Estimated by a model fitted to DFT

Within ML-estimated r2SCAN+rVV10, a SmRh(110)/Bi2S3(100) stack (remark: this method failed a lab check: work of separation) is found to have an interfacial work of separation of 1.85 J m⁻².

an YPd3(111)/Na2Se(111) stack was studied in ML-estimated r2SCAN+rVV10 (remark: this method failed a lab check: work of separation), where its interfacial work of separation equals 0.75 J m⁻².

a ZrB2(0001)/Pb(111) stack was studied in ML-estimated r2SCAN+rVV10, where its interfacial work of separation equals 2.5 J m⁻².

Within ML-estimated r2SCAN+rVV10, a MgB2(10-11)/NiSi3P4(100) stack (remark: this method failed a lab check: work of separation) is found to have an interfacial work of separation of 1.71 J m⁻².